# Neural-network predictions (not first-principles results)

## Cu₁₁Sb₃(021) slab (Amm2)
ML-r²SCAN results
γ_surf: 0.80 J/m2

## In₆Al₂₄Ca₂SbP₃₁(101) slab (Immm)
ML-r2SCAN+rVV10 results
γ_surf: 0.96 J/m2

## PbN2Cl2 (C2/m), (010) surface
ML-r2SCAN+rVV10 results
γ_surf: 0.16 J/m2

## InBO3 (R-3c), (10-11) surface
ML-r²SCAN results
γ_surf: 1.25 J/m2

## Pd₉Hf₃Cs₂As₃P₄(101̄) slab (Pm)
ML-r2SCAN+rVV10 results
γ_surf: 0.88 J/m2

## Ti₂Cu₃TlS₅(021) slab (Cmcm)
ML-r²SCAN results
γ_surf: 0.38 J/m2

## SrY3Al8 (R3m), (11-20) surface
ML-r2SCAN+rVV10 results
γ_surf: 1.41 J/m2

## BaSr(CN2)2 (Pbca), (120) surface
ML-r2SCAN+rVV10 results
γ_surf: 0.62 J/m2

## GaLaSi(103) slab (I4₁md)
ML-GGA-PBEsol results
γ_surf: 1.05 J/m2

## GaCuTeP(110) slab (Cc)
ML-r²SCAN results
γ_surf: 0.54 J/m2

## Hf₃AlN₅(112) slab (Cmcm)
ML-r²SCAN results
γ_surf: 1.76 J/m2

## Al₄Cu₄Nb₅(100) slab (I4/m)
ML-r²SCAN results
γ_surf: 2.33 J/m2